Rough figures, taken from calculations and perturbed at random

According to approximate HSE06, the F interstitial immediately neighbouring Cl on the O sublattice in monoclinic ZrO2 (remark: F_i can rearrange into a lower defect) has a binding energy evaluated at mid-gap of 1.02 eV.
According to approximate HSE06, the Te_As-V_As pair in the 0 charge state in zinc-blende AlAs has an energy barrier for diffusion (excluding formation) (in all three dimensions) of 2.56 eV.
At the approximate HSE06 level, Mn migration by the interstitial mechanism in Si2N2O in Cmc21 (orthorhombic, charge 0, unpaired electrons: 3) (remark: In HSE06 the form with 5 unpaired electrons is 0.12 eV lower, and its own barrier is 0.47 eV) shows a migration barrier (along [0 0 1]) of 0.4 eV.
According to approximate r2SCAN, Sb_i carrying total charge -1 in HfSiO4 in I41/amd (zircon-type) has a migration energy (along [0 0 1]) of 0.78 eV.
According to approximate r2SCAN, the N interstitial with charge -1 in SiO2 in P3221 (α-quartz) (remark: The lowest form's or the saddle's largest moves, in the smaller cell and then in HSE06, add up to over 0.8 Å, so HSE06's value is less sure) has a rate-limiting migration barrier (in all three dimensions) of 2.22 eV.
At the approximate r2SCAN level, the Br interstitial with charge +1 in YOF in R-3m (rhombohedral) shows a migration energy (in all three dimensions) of 1.81 eV.
At the approximate HSE06 level, an empty Si lattice site next to an extra O atom between lattice sites in β-Si3N4 in P63/m (remark: v_Si–O_i(-2) can rearrange into a lower defect; v_Si–O_i can rearrange into a lower defect; v_Si can rearrange into a lower defect; the host may rearrange around O_i(-2)) shows a binding energy at E_F = mid-gap of 0.94 eV.
According to approximate HSE06, Ti occupying one Ga site in the first coordination shell of the Si_Ga substitutional defect in beta-Ga2O3 in C2/m has a binding energy (positive if they attract) (Fermi level at the host's own trapped hole's level) of -0.47 eV.
At the approximate HSE06 level, the Ti_Hf-H_i complex in monoclinic HfO2 shows a binding energy when E_F lies at mid-gap of 0.57 eV.
According to approximate HSE06, Si substituting for Al and a vacancy on the N sublattice side by side in wurtzite AlN in P63mc (remark: Si_Al–v_N(+4) may not be converged) has an energy of the +4/+2 transition below the conduction band bottom of 5.11 eV.
At the approximate HSE06 level, the 1NN complex of the Ga_Hf substitutional defect with the Ti_Hf substitutional defect in Hf0.5Zr0.5O2 in hafnia's polar orthorhombic form, with Hf and Zr in alternate (001) planes shows a ε(0/-1) referenced to the valence band edge of 0.95 eV.
At the approximate r2SCAN level, migration of interstitial sulfur in CaF2 in Fm-3m (fluorite-type, charge +2) shows a diffusion barrier (in all three dimensions) of 1.34 eV.
At the approximate r2SCAN level, O_S bound to a nearest-neighbour S vacancy in the +2 charge state in ZnS (zinc-blende) shows a rate-limiting migration barrier (in all three dimensions) of 1.47 eV.
According to approximate HSE06, the +2 state of W in interstitial configuration in litharge-type SnO (unpaired electrons: 2) (remark: The search reached its limit of time before it had tried every likely hop, so a lower path is likelier than usual; r2SCAN's barrier changed by +0.36 eV from the smaller supercell to the larger, so it may not be converged in the cell's size; If the spin changes on the way, to 0 unpaired electrons, the barrier in r2SCAN could be as low as 2.15 eV; If the spin changes on the way, to 0 unpaired electrons, the barrier in HSE06 could be as low as 2.08 eV) has an energy barrier for diffusion (excluding formation) (within the (0 0 1) plane) of 2.78 eV.
At the approximate r2SCAN level, the +1 state of Cr in interstitial configuration in bulk 2H-WS2 (unpaired electrons: 5) shows a migration barrier (within the (0 0 1) plane) of 0.41 eV.
According to approximate HSE06, Al on the Y sublattice adjacent to the Hf_Y substitutional defect in bixbyite Y2O3 has a binding energy in the neutral charge state of 0.78 eV.
At the approximate HSE06 level, boron at a carbon site paired with chlorine at a carbon site in 4H-SiC in P63mc shows a binding energy (positive if they attract) (B_C(-1) + Cl_C(+2) → B_C–Cl_C(+1)) of 0.91 eV.
According to approximate HSE06, the first-neighbour pair formed by substitutional As on the N site and Li occupying one Ga site in wurtzite GaN in P63mc (remark: As_N–Li_Ga can rearrange into a lower defect) has a thermodynamic -1/-2 level above the valence band of 2.04 eV.
At the approximate HSE06 level, the -1 state of N on the O site paired with a O vacancy in ZrSiO4 in I41/amd (zircon-type) (remark: At the highest saddle the closed shell isn't the lowest electronic state) shows a kinetic barrier to long-range diffusion (in all three dimensions) of 4.12 eV.
According to approximate HSE06, a complex of a Ga atom occupying an Al site and substitutional Mg on the Al sublattice in theta-Al2O3 has a neutral binding energy of 0.07 eV.
At the approximate HSE06 level, a complex of substitutional Ge on the In sublattice and Zn in place of one In atom in bixbyite In2O3 shows a neutral-state association energy of 2.33 eV.
At the approximate HSE06 level, a carbon interstitial beside phosphorus substituting for carbon in C in Fd-3m (remark: P_C–C_i(+1) is lower with its parts further apart) shows a transition level above valence band (+2/+1) of -0.11 eV.
At the approximate HSE06 level, the nearest-neighbour pair of substitutional Si on the Sc site and N on the O sublattice in bixbyite Sc2O3 shows a depth of the +5/+4 level below the CBM of 4.39 eV.
According to approximate HSE06, the N_B-N_B pair in hexagonal BN (remark: the host may rearrange around N_B–N_B(-1); the host may rearrange around N_B(-1)) has a stabilization energy of the pair in N_B(-1) + N_B(0) → N_B–N_B(-1) of 0.91 eV.
At the approximate HSE06 level, interstitial Sb, q = +1 in InP (zinc-blende) shows an energy barrier for diffusion (excluding formation) (in all three dimensions) of 1.65 eV.
According to approximate r2SCAN, Au-site Mo with an adjacent Au vacancy in fcc Au has a hopping barrier for long-range diffusion (in all three dimensions) of 1.45 eV.
At the approximate HSE06 level, the As_Si-V_Si complex in SiGe, ordered as zinc blende (the real alloy is random) (remark: As_Si–v_Si(-1) can rearrange into a lower defect; As_Si–v_Si(-2) can rearrange into a lower defect) shows a E_C − ε(-1/-2) of -0.23 eV.
At the approximate HSE06 level, the B_Mg-Li_Mg pair in MgO in Fm-3m shows a +1/0 thermodynamic level (from VBM) of 0.27 eV.
According to approximate HSE06, a single Sb vacancy in the first coordination shell of the Te-on-Sb substitution in zinc-blende GaSb in F-43m (remark: the host may rearrange around Te_Sb–v_Sb(+2); Te_Sb–v_Sb(0) can rearrange into a lower defect; the host may rearrange around Te_Sb–v_Sb(0); Te_Sb–v_Sb can rearrange into a lower defect) has a depth of the +2/0 level below the CBM of 0.79 eV.
At the approximate HSE06 level, Mg at a Ti site beside an Al_Ti substitution in anatase TiO2 shows a binding energy at E_F = mid-gap of -0.27 eV.
According to approximate HSE06, the N_O-N_O pair in quartz-type GeO2 has an energy gain upon N_O(0) + N_O(+1) → N_O–N_O(+1) of 3.05 eV.
At the approximate HSE06 level, Mo on W's site next to P on Se's site in bulk 2H-WSe2 shows an energy lowering upon pairing, Mo_W(0) + P_Se(0) → Mo_W–P_Se(0) of 0.25 eV.